Task: estimate the ML-r2SCAN+rVV10 with HSE06 band edges result for the Au (001)–ThO2 (110) interface.
Answer: n-type Schottky barrier 4.01 eV

Task: estimate the ML-r2SCAN+rVV10 with HSE06 band edges result for the TiN (001)–zinc blende-structured SiC (110) interface.
Answer: n-type Schottky barrier 0.57 eV

Task: estimate the ML-r2SCAN+rVV10 with HSE06 band edges result for the Rh (001)–zinc blende-structured SiC (110) interface.
Answer: n-type Schottky barrier 0.93 eV

Q: What does ML-r2SCAN+rVV10 with HSE06 band edges give for In(101) on ZnTiO3(10−14) (ilmenite structure)?
A: The n-type Schottky barrier is 0.98 eV.